Estimates, from a fitted model

# ML-estimated band gap energy [eV]
Zn0.05Ga0.95As0.95S0.05: 1.4
Al2TlAg3Te4Se2: 1.3
Cd0.7Co0.3Ga2Se4: 2.2
VSnF7: 3.1
Cr2Nb2O11: 2.0
CdLi2GeSe4: 2.2
La2Cs2Sb2S9: 2.4
CaK2S2O6: 6.2